## Hf2S4Ru5Pt2 in I4/mmm, (001) surface
ML-BEEF-vdW, on RPBE's structures results
adsorption energy of H by BEEF-vdW: -0.05 eV

## TaN/β-Ga$_{2}$O$_{3}$(100) interface
ML-r2SCAN with HSE06 band edges results
remark: this method failed a lab check
electron barrier: 0.24 eV

## Rb$_{2}$MnW$_{3}$O$_{12}$ in R$\bar{3}$m
ML-r2SCAN+U results
electron effective mass: 1.17 m_e

## Sr$_{5}$Pt$_{3}$O$_{12}$ in P$\bar{6}$2m, (10$\bar{1}$0) face
ML-DFT (r2SCAN) results
adsorption energy of S by r2SCAN: -0.62 eV

## amorphous Si0.6Hf0.4O1.71N0.19 on monolayer MoSe2
ML-r2SCAN with hybrid band edges results
remark: a learned potential made the glass; this method failed a lab check
electron barrier: 2.07 eV

## Ca$_{6}$Ta$_{3}$Fe$_{2}$P$_{3}$O$_{24}$ in C2/m, at 300 K
ML-r2SCAN+U results
isotopically pure lattice thermal conductivity: 2.21 W/(m K)

## Pnma LaAsTe(100) on P4/nmm Bi2OS2(001)
ML-r2SCAN+rVV10 with HSE06 band edges results
valence offset (film less substrate): 1.36 eV

## Ag2ICl in I-42d
ML-r2SCAN+rVV10 results
hole mass: 1.45 m_e